| Compound | Space group | Case | Functional | Remark | Result |
|---|---|---|---|---|---|
| monoclinic C10H12BrClO2 | P2_1 | - | ML-r2SCAN+rVV10 | - | mh* 9 m₀ |
| germanium channel with an amorphous indium oxide dielectric | - | - | ML-r2SCAN with hybrid band edges | a learned potential made the glass; this method failed a lab check | conduction band offset ΔEc (positive if lower in Ge) -0.9 eV |
| rhodium dioxide deposited on diamond(111) | - | - | ML-r2SCAN with HSE06 band edges | this method failed a lab check | Ec − EF at the interface 4.0 eV |
| rhombohedral ZnSiN2 | R-3m | (0001)-oriented surface | ML-r²SCAN | - | surface energy γ 1.0 J/m² |